Estimated by a model fitted to DFT

diamond (C), nearest-neighbor pair of germanium at a carbon site and substitutional fluorine on the carbon sublattice / ML-estimated HSE06 (remark: shallow levels aren't counted) / +2/+1 level below the conduction band minimum: 4.39 eV
HfO2 (Pca21), Mo on the Hf sublattice adjacent to W at a site normally held by Hf / surrogate HSE06 (remark: shallow levels aren't counted) / energy of the -4/-5 transition below the conduction band bottom: 0.52 eV
wurtzite GaN, extra N atom between lattice sites next to Li substituting for Ga / estimated HSE06 (remark: shallow levels aren't counted) / transition level below conduction band (+2/+1): 2.63 eV